Task: estimate the ML-DFT (r2SCAN) result for the rhodium nickel osmium fluoride Rh2Ni8OsF9 (space group I4/m).
Answer: E_form -1.1 eV/atom

Task: estimate the ML-DFT (r2SCAN) result for the Mg-Zn-Ga compound Mg5Zn4Ga4 (space group I4/m).
Answer: E_form -0.1 eV/atom

Task: estimate the ML-r²SCAN+rVV10 result for C15H16O4 (space group P21).
Answer: E_form -0.2 eV/atom

Q: What does ML-DFT (r2SCAN) give for SrYSi2Ni3As2Rh (space group P-3m1)?
A: The E_form is -0.8 eV/atom.

Q: What does ML-DFT (PBEsol) give for Re3Yb2B4C4 (space group P42/mbc)?
A: The E_form is -0.3 eV/atom.

Q: What does ML-DFT (r2SCAN) give for LiBe3O7BC (space group P1)?
A: The E_form is -2.4 eV/atom.

Task: estimate the ML-DFT (r2SCAN) result for the Mg-Pd-Cu compound Mg2Pd3Cu (space group P4/mmm).
Answer: E_form -0.6 eV/atom

Q: What does ML-DFT (r2SCAN) give for Pm2Sb3Pd19Pb5 (space group P4/mmm)?
A: The E_form is -0.5 eV/atom.

Q: What does ML-DFT (r2SCAN) give for the silver mercury indium sulfide AgHg2InS4 (space group Cm)?
A: The E_form is -0.4 eV/atom.

Q: What does ML-DFT (r2SCAN) give for the Sr-La-Ni-Cu compound SrLaNiCu2 (space group Cmcm)?
A: The E_form is -0.1 eV/atom.

Q: What does ML-DFT (PBEsol) give for Na6In3TcIr3Pt3 (space group P2/m)?
A: The E_form is -0.1 eV/atom.

Task: estimate the ML-DFT (r2SCAN) result for Sr2La4As2PtRh9 (space group P63/mmc).
Answer: E_form -0.8 eV/atom

Q: What does ML-DFT (r2SCAN) give for the rubidium tantalum thallium telluride Rb9Ta4Tl3Te4 (space group P1)?
A: The E_form is -0.5 eV/atom.

Q: What does ML-DFT (r2SCAN) give for CrCsTeO6 (space group P312)?
A: The E_form is -1.6 eV/atom.

Task: estimate the ML-r²SCAN+rVV10 result for FrKRbTl2Cl13 (space group P4/n).
Answer: E_form -1.3 eV/atom

Q: What does ML-DFT (r2SCAN) give for Pr2MgZrCo2Cu3 (space group P4/mbm)?
A: The E_form is 0.0 eV/atom.